Estimates from a network trained on simulations for known or invented materials:

Crystal  Space group  Case  Method  Result
tetragonal ZnP<sub>2</sub>  -  (100) surface plane  ML-r2SCAN meta-GGA  γ<sub>surf</sub> 0.7 J m-2
V<sub>8</sub>Tm<sub>7</sub>PrO<sub>32</sub>  I-4, #82  -  ML-r2SCAN meta-GGA  K<sub>0</sub> 158 GPa